inverse spinel nickel(II) aluminate [Imma]
functional: ML-r2SCAN+U
E(next same-spin CB) − E(lowest CB): 0.03 eV

thallium vanadium tungsten oxide (TlVW2O8) [P-3m1]
functional: ML-r2SCAN+U
E(next same-spin CB) − E(lowest CB): 1.31 eV

Na6TcMoF14 [Cm]
functional: ML-r²SCAN
E(next same-spin CB) − E(lowest CB): 0.13 eV

copper iron gallium oxide (CuFeGaO4) [Imma]
functional: ML-r2SCAN+U
E(next same-spin CB) − E(lowest CB): 0.02 eV

strontium hafnium vanadium oxide (SrHfV2O6) [P1]
functional: ML-r2SCAN+U
E(next same-spin CB) − E(lowest CB): 0.19 eV

YLaNpO6 [P-31c]
functional: ML-r²SCAN
E(next same-spin CB) − E(lowest CB): 0.00 eV

sodium manganese fluoride (Na3MnF7) [P4/mbm]
functional: ML-r2SCAN+U
E(next same-spin CB) − E(lowest CB): 0.00 eV

Mn8Tl15Zn7CrCl48 [I-4]
functional: ML-r2SCAN+U+rVV10
E(next same-spin CB) − E(lowest CB): 0.13 eV

potassium chromium fluoride (KCrF4) [C2/m]
functional: ML-r2SCAN+U
E(next same-spin CB) − E(lowest CB): 0.43 eV

CsVSe2O [P-1]
functional: ML-r2SCAN+rVV10
E(next same-spin CB) − E(lowest CB): 0.05 eV

Fe3RuO6 [Ia-3]
functional: ML-r2SCAN+U
E(next same-spin CB) − E(lowest CB): 0.01 eV

calcium nickel technetium oxide (Ca4NiTc2O12) [R-3m]
functional: ML-r2SCAN+U
E(next same-spin CB) − E(lowest CB): 0.03 eV

Rb2V2OS3 [P3m1]
functional: ML-r²SCAN
E(next same-spin CB) − E(lowest CB): 0.05 eV

manganese cobalt fluoride (Mn2CoF6) [C2/c]
functional: ML-r2SCAN+U
E(next same-spin CB) − E(lowest CB): 0.14 eV

FePoO3 [P-1]
functional: ML-r²SCAN
E(next same-spin CB) − E(lowest CB): 0.23 eV

magnesium nickel iron oxide (Mg3Ni3Fe2O9) [P31m]
functional: ML-r2SCAN+U
E(next same-spin CB) − E(lowest CB): 0.01 eV